Estimates, from a fitted model

ML-estimated volume per atom [Å³]
MnGaS: 18.15
BH7C2N3.4P0.6OF4: 9.99
Rb4CeSm3Te8: 38.8
Ca3Al3Si2NbO14: 12.00
MgCaGe2O6: 11.73
Nb2SrAs2O9: 14.08
PdIn12La3Na3Se26: 26.5
Cs4S13I6: 34.8
Gd0.7Nd0.3Se: 24.8
S5H3ClNTe: 18.68
Nb2Sr4H12P4O25: 11.14
HoS3: 20.7
Al6Na3BrS10: 23.4
Li3WO3F3: 10.34
K4V6Ge0.5Te2.5O24: 15.50
Cd3AsSe4I: 28.0